monoclinic Sr3Co2W2O12 in Cc / ML-r2SCAN+U / mh*: 4 m₀
monoclinic LiYAs2O7 in C2 / ML-DFT-r2SCAN / predicted bandgap energy: 4.7 eV
β-Al1.25Ga0.75O3/β-Ga2O3 on β-Ga2O3(001) / an ML model of a dielectric-dependent hybrid with spin–orbit coupling (remark: this method failed a lab check) / VBO (β-Al1.25Ga0.75O3 − β-Ga2O3): -0.2 eV
tetragonal Ta2Fe3Si10(100) surface in P-42_1m / ML-DFT-r2SCAN / surface energy: 2.0 J m⁻²
monoclinic Na3SnF7 in Cm / ML-r2SCAN+rVV10 / B0: 41 GPa
triclinic TlTiHF6 in P1 / ML-DFT-r2SCAN / ΔHf: -2.9 eV/atom
rutile-type IrO2(100)/cubic SeO2(110) interface / ML-r2SCAN+rVV10 with HSE06 band edges (remark: this method failed a lab check) / Schottky barrier height for electrons: 1.2 eV
hexagonal Na3Zr4Te36W15(0001) surface in P6/mmm / ML-r2SCAN+rVV10 / work function φ: 4.1 eV